Machine-learning estimates for real and hypothetical materials (not simulated directly).

Formula	Functional	Remark	n-SBH [eV]
Cu3Au(111)–ML WS2 interface	ML-r²SCAN+rVV10 with HSE06 band edges	this method failed a lab check	0.60
monolayer SnS2 on Mo(111)	ML-r²SCAN+rVV10 with HSE06 band edges	this method failed a lab check	0.77
Hf(0001)–ML MoSe2 interface	ML-r²SCAN+rVV10 with HSE06 band edges	this method failed a lab check	0.76
monolayer α-In2Se3 (tetrahedral In down) on Au(111)	ML-r²SCAN+rVV10 with HSE06 band edges	this method failed a lab check	0.56